Task: estimate the ML-r²SCAN result for amorphous tantalum boron silicon oxide (B/(Ta+B+Si) = 0.38, Si/(Ta+B+Si) = 0.2) (remark: a learned potential made the glass).
Answer: static k value 8.6

Task: estimate the ML-r2SCAN+rVV10 result for monoclinic La₆PoCl₁₁ [C2/m].
Answer: hole effective mass 4.0 m0

Task: estimate the ML-r2SCAN+rVV10 result for monoclinic Bi₃CuS₅(001) [C2/m].
Answer: ionization potential 5.07 eV

Q: What does ML-r2SCAN+rVV10 with HSE06 band edges give for P4/mbm Mo3B2(201) on P3221 SiO2(10-10), fit 2 (remark: this method failed a lab check)?
A: The electron Schottky barrier is 3.39 eV.